Machine-learning estimates for known or invented materials (not calculations).

Q: What does ML-r2SCAN+U+rVV10 give for tetragonal KNp3Cu4Cl18 (P-421m, #113)?
A: The distance to the next valence band of its spin is 0.003 eV.

Q: What does ML-r2SCAN+rVV10 give for SnNb2O7 (P2/c)?
A: The magnetic moment is 0.000 μB/atom.